These calculated values have been blurred a little, so none is exact

Formula & Symmetry & Case & Functional & Remark & Result \\
\hline
Al2O3 & R-3c & interstitial Cu diffusion, corundum, charge +2, unpaired electrons: 1 & approximate HSE06 & - & migration barrier (in all three dimensions) 1.62 eV \\
La2O3 & - & interstitial Cu, q = +1, hexagonal & approximate r2SCAN & - & hopping barrier for long-range diffusion (within the (0 0 1) plane) 0.27 eV \\
WS2 & - & 0 state of Ar atom at an interstitial site, bulk 2H & approximate HSE06 & r2SCAN's barrier changed by -0.38 eV from the smaller supercell to the larger, so it may not be converged in the cell's size & long-range migration barrier (within the (0 0 1) plane) 1.62 eV \\
BN & F-43m & +2 state of O substituting N and migrating via a N vacancy, zinc-blende & approximate r2SCAN & The guest and the vacancy have formal charges of one sign, so they may repel, and be kept together only by the definition & migration energy (in all three dimensions) 7.1 eV \\
SiC & P63mc & Cu on interstitial sites in charge state +1, 4H & approximate r2SCAN & - & energy barrier for diffusion (excluding formation) (in all three dimensions) 1.56 eV \\
ZnSe & - & vacancy-mediated Al_Zn (V_Zn partner) in the -1 charge state, zinc-blende & approximate r2SCAN & - & diffusion barrier (in all three dimensions) 1.74 eV \\
CaF2 & - & Ge interstitial, q = +2, fluorite-type & approximate r2SCAN & r2SCAN's barrier changed by -0.34 eV from the smaller supercell to the larger, so it may not be converged in the cell's size & energy barrier for diffusion (excluding formation) (in all three dimensions) 2.17 eV \\
zinc-blende GaP & - & Si_Ga + V_Ga complex carrying total charge -2 & approximate r2SCAN & - & migration barrier (in all three dimensions) 2.91 eV \\